Estimated by a model fitted to DFT

{"compound": "polar orthorhombic HfO2", "system": "complex of H at an interstitial site and a single P atom replacing O at nearest-neighbour separation", "method": "estimated HSE06", "remark": "shallow levels aren't counted", "thermodynamic charge transition level (0/-2) from the valence band [eV]": 4.4}